Machine-learning estimates, not calculations

crystal	space group	system	functional	result
zincblende silicon carbide	-	Beᵢ-Cl_C	estimated HSE06	complex binding energy (n-type limit, EF = Ec, positive = bound) 0.93 eV
m-zirconia	-	Ge_Zr-Ag_Zr	estimated HSE06	complex binding energy ((Ag_Zr–Ge_Zr)′′ from Ag_Zr′′ + Ge_Zr×, positive = bound) 0.58 eV
InGaZnO4	P2/m	Ba on In's site next to P on O's site, an ordered alloy	surrogate HSE06	complex binding energy ((Ba_In–P_O)′ from Ba_In′ + P_O×, positive = bound) 0.05 eV
alpha-tin monoxide	P4/nmm	Nᵢ-Mn_Sn	surrogate HSE06	complex binding energy (neutral defects, positive = bound) 1.13 eV
rutile tin dioxide	P4₂/mnm	Zn_Sn-Cl_O	ML-predicted HSE06	complex binding energy ((Cl_O–Zn_Sn)••• from Cl_O•• + Zn_Sn•, positive = bound) 1.6 eV
w-aluminum nitride	-	Kᵢ-Ga_Al	ML-estimated HSE06	complex binding energy ((Ga_Al–Kᵢ)• from Ga_Al× + Kᵢ•, positive = bound) 0.1 eV
C (carbon)	Fd3̄m	S_C-F_C	ML-estimated HSE06	complex binding energy (EF = Ev + Eg/2, positive = bound) 5.87 eV
sphalerite zinc selenide	-	P_Se-Cd_Zn	ML-predicted HSE06	complex binding energy (n-type limit, EF = Ec, positive = bound) 0.13 eV